a-As0.71Te0.29 by an ML model of a learned potential → dens. 5.07 g cm⁻³